# Estimates from a network trained on simulations for materials that may not exist (not first-principles results)

Mg2Zn7GaRu6 (space group R3m) by ML-r2SCAN → optical reflectivity R at 550 nm 57 %
Y3ZnPt2 (space group Fd-3m) by ML-r2SCAN → optical reflectivity R at 550 nm 51 %
Hf5Mg3In2Co5Cu5 (space group Cmmm) by ML-r2SCAN → optical reflectivity R at 550 nm 51 %
V2Cr3Co (space group P63/mmc) by ML-r2SCAN → optical reflectivity R at 550 nm 61 %
RuZn (space group Pm-3m) by ML-r2SCAN → optical reflectivity R at 550 nm 51 %
NbCu4Mg (space group F-43m) by ML-r2SCAN → optical reflectivity R at 550 nm 63 %
Hf4As2SbS (space group P-6m2) by ML-r2SCAN → optical reflectivity R at 550 nm 48 %
Sr2Si2B5Pd8Ru4 (space group Pmn21) by ML-r2SCAN → optical reflectivity R at 550 nm 51 %